Surrogate-model predictions

β-silicon nitride (space group No. 176), Li-on-Si substitution neighboring a B-on-Si substitution | surrogate HSE06 | Eb (positive means attraction) for (B_Si-Li_Si)⁴⁻ formed from B_Si¹⁻ + Li_Si³⁻: -1.6 eV